Predictions of a model fitted to DFT for real and hypothetical materials.

Task: estimate the ML-r²SCAN+rVV10 result for the La2PS2 bilayer (remark: this method failed a lab check).
Answer: work of separation 0.317 J/m²